Approximate values from a learned model for possibly hypothetical materials

- a-SiO2/(Dy,Te)O_x/a-HfO2 (Dy:Te = 75:25 in the interlayer): ML-r2SCAN meta-GGA (remark: a learned potential made the glass; this method failed a lab check; the HfO2 is largely crystalline) threshold shift -0.418 V